Machine-learning estimates, not calculations

According to ML-HSE06, arsenic at an oxygen site paired with an extra, interstitial copper atom in monoclinic HfO2 has a binding energy (attraction positive) for As_O(-1) + Cu_i(+1) → As_O–Cu_i(0) of 1.05 eV.

According to surrogate HSE06, a nearest-neighbor pair of a F interstitial and La at a Hf site in HfZrO4 [Pc] (an ordered alloy) has a fixed-charge binding energy (q = 0) of 1.5 eV.

At the ML-estimated HSE06 level, interstitial O beside a Sr atom occupying a Zr site in m-ZrO2 shows a complex binding energy with E_F at mid-gap of 0.37 eV.

According to ML-estimated HSE06, Be in place of one Al atom paired with an extra, interstitial C atom in α-Al2O3 has an energy released by the reaction Be_Al(-1) + C_i(+2) → Be_Al–C_i(+1) of 2.57 eV.

According to ML-predicted HSE06, Fe on the In site next to substitutional P on the In sublattice in bixbyite In2O3 has a binding energy with pair and constituents neutral of 1.06 eV.

At the ML-predicted HSE level, Be on C's site next to vanadium (V, which isn't a vacancy) on C's site in C [Fd-3m] shows an E_bind (positive means attraction) for (Be_C–vanadium_C) (q = +1) formed from Be_C (q = 0) + vanadium_C (q = +1) of 3.84 eV.

At the ML-HSE06 level, S on O's site next to interstitial F in β-Ga2O3 shows a binding energy with the Fermi level at mid-gap of 0.83 eV.